Machine-learning estimates for materials that may not exist

With an ML model of a dielectric-dependent hybrid + spin-orbit coupling, we obtain for β-In0.25Ga1.75O3/β-Al0.75Ga1.25O3, strained to β-AlGaO3 (010) (remark: this method failed a lab check) a CBO (β-Al0.75Ga1.25O3 relative to β-In0.25Ga1.75O3) of 1.13 eV. With ML-r²SCAN+rVV10, we obtain for amorphous P–H (95 at.% P and 5 at.% H, mass density 1.867 g cm⁻³) (remark: a learned potential made the glass) an elastic modulus (E) of 38.3 GPa. With ML-RPBE, we obtain for an intermetallic Ag2In(210) slab in Pnma, no. 62 an energy of hydrogen adsorption with the revised Perdew–Burke–Ernzerhof (RPBE) functional of 0.38 eV. Calculations on an intermetallic In2Al(101) slab in I41/amd, no. 141 with ML-r²SCAN+rVV10 yield a surface formation energy of 0.62 J m⁻².